Surrogate-model predictions

Compound & Functional & Remark & Ideal work of separation [J m-2] \\
\hline
cubic LaZn(110) covered by cubic YbHg(100) & ML-r²SCAN+rVV10 & - & 2 \\
perovskite CaSnO3(010) covered by tetragonal PrSF(001) & ML-r²SCAN+rVV10 & - & 1.4 \\
Al(001)–YF3(001) interface & ML-r²SCAN+rVV10 & this method failed a lab check: a work of adhesion's change between two substrates & 0.6 \\
CsCl-type LiTl(100) covered by C15 ZrW2(100) & ML-r²SCAN+rVV10 & - & 2.7 \\
orthorhombic IrSi(101) covered by B2 YAg(110) & ML-r²SCAN+rVV10 & - & 3 \\
tetragonal SrGa4(101) covered by WC-type MoP(0001) & ML-r²SCAN+rVV10 & - & 3.6 \\
monoclinic TaSe3(10-2) covered by fcc Al(110) & ML-r²SCAN+rVV10 & - & 1 \\
Pt(001)–Al-terminated Ti2AlC(0001) interface & ML-r²SCAN+rVV10 & this method has passed no lab check, and failed one on pairs that react & 5.7 \\